ML estimates:

[ML-DFT-PBEsol] MgTi5N4 (space group Pbcm), (210) face: workfunction = 3.38 eV
[an ML model of the study of adsorption in HSE06+D4 (starting from r2SCAN's structures)] LuAlF6 (space group R-3), (01-12) face: ΔE_ads(OH) at the HSE06-D4 level = 1.67 eV
[ML-DFT (r2SCAN)] Sc2LiHf2As3 (space group P63/mmc): shear modulus μ = 64 GPa
[ML-r2SCAN+rVV10] LaGa3C3 (space group P63/mmc): ΔHf = -0.10 eV/atom
[ML-DFT (r2SCAN)] La8Sc2Ga30Ni4Au3 (space group I4/mmm): plasma frequency ωp = 2.90 eV
[ML-r2SCAN with HSE06 band edges] ZnGa2O4 (space group Imma), Mg_{Ga}, at the chemical potential limit most favorable to the defect (remark: further charges may be stable): defect formation energy E^f for a mid-gap Fermi level = 0.59 eV
[ML-r2SCAN+rVV10] Ca4PAt5 (space group C2/m): shear modulus μ = 12.7 GPa
[ML-r2SCAN+rVV10] Pbcn MgNb2O6(100) on R-3c Ga2O3(0001) (remark: this method failed a lab check): separation work = 2.54 J m⁻²
[ML-DFT (r2SCAN)] Cs5Mo4AsO16 (space group P1): hole effective mass mh* = 29.3 m_e
[ML-DFT (r2SCAN)] Ga8SbAs7 (space group F-43m): electronic contribution to the dielectric constant from r2SCAN = 12.4
[ML-r2SCAN+rVV10] SrYAuTe3 (space group Cmcm): estimated VBM–CBM gap = 0.92 eV
[ML-DFT (r2SCAN)] Ba2MgPd4Sb3 (space group P-4m2): plasma frequency ωp = 3.62 eV
[ML-r2SCAN+rVV10] Al(100)–MoSSe monolayer (S side down) interface: unrelaxed W_sep = 0.49 J m⁻²
[ML-DFT (r2SCAN)] Ge2SiS6 (space group C2/c): static dielectric constant κ = 8.4
[ML-DFT (r2SCAN)] MgN (space group R-3m), (0001) face: r2SCAN Ead(CO) = -1.28 eV
[ML-r2SCAN+rVV10 with HSE06 band edges] Pd(111)–Sb2Te3 monolayer interface (remark: this method failed a lab check): Schottky barrier Φn = 0.02 eV